{"formula": "tetragonal Ca₂ZnN₂(001) deposited on cubic Si(110)", "xc": "ML-r2SCAN+rVV10 with HSE06 band edges", "valence band offset of the film with respect to the substrate [eV]": 0.17}
{"formula": "hexagonal AuPd₅", "sg": "#191", "xc": "ML-DFT (PBEsol)", "formation energy from the elements [eV per atom]": 0.01}
{"formula": "NbPt₂ contact to ZnO(101̄0)", "xc": "ML-r2SCAN meta-GGA", "specific interfacial energy [J/m^2]": 1.28}
{"formula": "a-Sb₅₆Se₂₆Te₁₈", "xc": "ML-r2SCAN with HSE06's shift", "remark": "a learned potential made the glass; this method failed a lab check", "predicted E_Tauc [eV]": 0.53}
{"formula": "tetragonal Cs₄HgCl₆", "sg": "#128", "case": "temperature: 300", "xc": "ML-r2SCAN+rVV10", "average LTC at room temperature excluding isotope scattering, from r2SCAN Boltzmann transport calculations [W/m-K]": 0.41}
{"formula": "orthorhombic SrSc₂Se₄", "sg": "#63", "xc": "ML-HSE06 hybrid DFT", "predicted Eg [eV]": 1.35}
{"formula": "tetragonal Na₂LiRhCl₆", "sg": "#82", "xc": "ML-r2SCAN+rVV10", "average electron effective mass [m₀]": 2.58}
{"formula": "a-La₀.₆₄Al₀.₃₆O₀.₉N₀.₄", "xc": "ML-r2SCAN+rVV10", "remark": "a learned potential made the glass", "formation energy per atom (E_form) [eV per atom]": -2.85}
{"formula": "trigonal Ge₂ReO₆", "sg": "#162", "case": "temperature: 300 K", "xc": "ML-r2SCAN meta-GGA", "lattice contribution to thermal conductivity in the isotopically pure limit [W/m-K]": 38}
{"formula": "a-SiO₂/a-HfO₂ heterostructure with a ternary oxide interlayer of 50 cation% Ag and 50 cation% Ta", "xc": "ML-r2SCAN meta-GGA", "remark": "a learned potential made the glass; this method failed a lab check; the HfO2 is largely crystalline", "gate threshold voltage shift [V]": -0.670}
{"formula": "rhombohedral Co₂IrO₄", "sg": "#155", "xc": "ML-r2SCAN+U", "formation energy from the elements [eV per atom]": -1.03}
{"formula": "β-(Al₀.₇₅Ga₀.₂₅)₂O₃/β-Al₁.₂₅In₀.₂₅Ga₀.₅O₃ interface, coherently strained to (2̄01)-oriented β-Al₁.₅In₀.₅O₃", "xc": "an ML model of a dielectric-dependent hybrid with spin–orbit coupling", "remark": "this method failed a lab check", "valence band offset of the first layer with respect to the second layer [eV]": -0.25}
{"formula": "a-Ge₅₅Te₂₅S₂₀", "xc": "ML-r2SCAN+rVV10", "remark": "a learned potential made the glass", "formation energy per atom (E_form) [eV per atom]": 0.00}
{"formula": "monoclinic PdN₆Ga₅", "sg": "#4", "case": "(102̄) slab", "xc": "ML-RPBE", "RPBE Ead(OH) [eV]": 0.28}
{"formula": "YBe(100) (Pm3̄m)/rhombohedral Sb₂Te₃(0001)", "xc": "ML-r2SCAN+rVV10 with HSE06 band edges", "remark": "this method failed a lab check", "n-type Schottky barrier [eV]": -0.07}
{"formula": "trigonal Si₃₅Ni₇Ge₇W₂₈Au₂", "sg": "#157", "xc": "ML-r2SCAN meta-GGA", "formation energy from the elements [eV per atom]": -0.19}
{"formula": "Y₀.₅Bi₀.₅Al₀.₂₅In₀.₇₅O₃/BiAl₀.₂₅Sc₀.₇₅O₃ interface, coherently strained to (001)-oriented CaZrO₃", "xc": "an ML model of a dielectric-dependent hybrid with spin–orbit coupling", "remark": "this method failed a lab check", "valence band offset of the first layer with respect to the second layer [eV]": 0.08}
{"formula": "orthorhombic Ba₂BeN", "sg": "#63", "xc": "ML-r2SCAN meta-GGA", "plasma frequency ωp [eV]": 2.30}
{"formula": "CsCaVCl6", "sg": "C2", "xc": "ML-r2SCAN+U+rVV10", "mh [m₀]": 18.5}
{"formula": "monoclinic Mg₃Sc₂Ni₂Sn₂Au₃", "sg": "#6", "xc": "ML-r2SCAN meta-GGA", "bulk modulus K [GPa]": 96}
{"formula": "ZnGeWO6", "sg": "P312", "case": "(11-20) surface", "xc": "ML-r2SCAN meta-GGA", "ionization energy [eV]": 8.01}
{"formula": "MgCu2 on GaSb(110)", "xc": "ML-r2SCAN meta-GGA", "specific interfacial energy [J/m^2]": 0.51}
{"formula": "monoclinic MgAlGeAsN₂", "sg": "#9", "xc": "ML-r2SCAN meta-GGA", "mh [m₀]": 0.68}
{"formula": "PtAs on amorphous HfSiO4", "xc": "ML-r2SCAN meta-GGA", "remark": "a learned potential made the glass; this method failed a lab check", "gate electrode EWF [eV]": 4.82}
{"formula": "monoclinic Rb₈ThTeAu₅Cl₂", "sg": "#10", "xc": "ML-rev-vdW-DF2", "predicted Eg [eV]": 0.00}
{"formula": "Tm3YCo4", "sg": "R-3m", "xc": "ML-r2SCAN meta-GGA", "remark": "4f levels left out", "predicted Eg [eV]": 0.00}
{"formula": "AlSb/In₀.₇₅Ga₀.₂₅As₀.₆₂₅Sb₀.₃₇₅ interface, coherently strained to (001)-oriented GaSb", "xc": "ML-HSE06 with spin–orbit coupling", "remark": "this method failed a lab check", "valence band offset of the first layer with respect to the second layer [eV]": -0.14}
{"formula": "cubic ZnS", "sg": "#216", "case": "neutral zinc-site vacancy, in the zinc-rich limit", "xc": "ML-r2SCAN meta-GGA", "ΔEf [eV]": 4.70}
{"formula": "VAu2GeTe4", "sg": "P-6", "xc": "ML-r2SCAN+rVV10", "plasma frequency ωp [eV]": 1.72}
{"formula": "AgInP2Se6", "sg": "P-31c", "case": "As on Se's site", "xc": "ML-r2SCAN+rVV10 with HSE06 band edges", "remark": "further charges may be stable", "trap level Et − Ev (-/0) [eV]": 0.85}
{"formula": "rhombohedral ordered Cs₀.₅Rb₀.₅Ca₃SiAs", "sg": "#161", "xc": "ML-GW (G0W0@r2SCAN)", "predicted Eg [eV]": 1.73}
{"formula": "Zn3InGaAg4Pd5", "sg": "Cmcm", "xc": "ML-r2SCAN meta-GGA", "plasma frequency ωp [eV]": 6.05}